Throughout this document, values are a machine-learned model's estimates of what the named functional would produce, not calculations or measurements. Some random noise has been added.

ML-estimated HSE06 | a Li atom occupying a Hf lattice site adjacent to a Ni atom occupying a Hf lattice site in ferroelectric orthorhombic HfO2 | complex binding energy (neutral defects, positive = bound) | 0.60 eV
Applied to the In_Ge–Te_O pair in α-quartz GeO2, ML-estimated HSE06 gives the Eb (> 0 is attractive) for neutral pair from neutral constituents as about 1.6 eV.
The entry for Ta in an interstitial position adjacent to an O vacancy in tetragonal GeO₂ records the ML-estimated HSE06 pair binding energy (neutral defects, positive means attraction) as 2.50 eV.
Checked the ML-estimated HSE06 defect binding energy (pair and separate parts all uncharged, positive means bound) for substitutional Pt on the Te site and the Ag adatom in adjacent positions in the single-layer MoTe₂ lattice and got 1.40 eV.
Evaluating the binding energy of the complex (positive means attraction) for neutral pair from neutral constituents for the V_Te–Se_Te center in cadmium(II) telluride with ML-estimated HSE06 gives 0.3 eV.
Evaluating the binding energy (neutral pair from neutral constituents, positive means attraction) for a pair made of an O vacancy and the Sc self-interstitial (V$_{\mathrm{O}}$–Sc$_{\mathrm{i}}$) in cubic scandium(III) oxide with ML-estimated HSE06 gives 0.7 eV.
The table lists the ML-estimated HSE06 binding energy for neutral pair from neutral constituents (> 0 is attractive) for the Pd_i–O_As complex in CuAu-I ordered In0.5Ga0.5As (modeled as an ordered alloy) as about 1.0 eV.
The ML-estimated HSE06 association energy (positive means attraction) for neutral defects for a Cl dopant on an O site adjacent to a Ni dopant on a Ti site in anatase titanium dioxide is about 3.82 eV.
If ML-estimated HSE06 is used for the complex formed by a Fe atom occupying an Al lattice site and a Bi atom occupying an As lattice site in zinc-blende AlAs, the resulting pair binding energy for neutral defects (positive = bound) is 0.54 eV.
The ML-estimated HSE06 data give the binding energy (cost of moving the two defects far apart, all species neutral) for the centre in single-layer WSe₂ resulting from the capture of an extra B atom on the monolayer by a single Se vacancy as about 3.4 eV.
Applied to the tantalum interstitial paired with the vanadium interstitial in ZnGaInO₄ (P2/m, monoclinic, alloy with ordered site occupancy), ML-estimated HSE06 gives the binding energy (positive if they attract) (between neutral defects) as about 0.4 eV.
Result for the sodium–scandium complex (Na_Cu–Sc_Cu) in cuprite Cu2O, ML-estimated HSE06 level, association energy (energy cost of separating the pair) for neutral pair from neutral constituents: 1.0 eV.
The ML-estimated HSE06 number for the E_bind (energy released on pairing) for neutral defects of Co on Cd's site next to O on Te's site in zinc-blende CdTe (F-43m) is -0.3 eV.
In the ML-estimated HSE06 description of Ga on N's site next to Zr on N's site in Si2N2O (Cmc21), the binding energy E_b for neutral pair from neutral constituents (isolated defects minus complex) is 1.70 eV.
We report the ML-estimated HSE06 Eb (neutral pair from neutral constituents, > 0 is attractive) for Cl(i)-Sb(O) in A-La2O3 as -0.2 eV.
The table lists the ML-estimated HSE06 E_bind for neutral defects (positive = bound) for a Zn vacancy paired with Fe at an interstitial site in zinc-blende ZnSe as 4.46 eV.
If you need the pair binding energy for neutral pair from neutral constituents (positive = bound) for Ti on the N site complexed with Mg on the N site in orthorhombic disilicon dinitride oxide (Cmc2_1), ML-estimated HSE06 gives 0.5 eV.
